The numbers that follow are not calculations or measurements: all are machine-learned estimates of what the specified method would give. Some random noise has been added.

For interstitial Pd next to P on the Ge sublattice in quartz-type GeO2, the estimated HSE06 binding energy (cost of moving the two defects far apart, all species neutral) is about 1.4 eV.
Estimated HSE06 | InP (F-43m) containing an interstitial W atom and the Zr interstitial as nearest neighbours | pair binding energy (energy of the isolated neutral defects minus that of the neutral pair) | about 1.5 eV
The neutral complex binding energy for the Re_Al substitutional defect directly beside interstitial Ni in Al2O3 (C2/m), according to estimated HSE06, is 1.7 eV.
The estimated HSE06 number for the pair binding energy (neutral charge states, negative if unbound) of an extra Fe atom between lattice sites as a nearest neighbour of one As atom in place of a host Se atom in ZnSe (F-43m) is about 3.2 eV.
For the association energy (energy released on pairing, with all species neutral) for a pair of adjacent defects in bixbyite Sc2O3 comprising Nb substituting for Sc and As substituting for O, the estimated HSE06 value is 3.4 eV.
Q: What is the estimated HSE06 pair binding energy (energy of the isolated neutral defects minus that of the neutral pair) for Sc2O3 with Ni at an interstitial site sitting right next to an extra Sc atom between lattice sites? A: 0.5 eV.
The table lists the estimated HSE06 pair binding energy (neutral charge states, negative if unbound) for the C-on-O substitution in the first coordination shell of a single Bi atom replacing Ce in fluorite CeO2 as 1.8 eV.
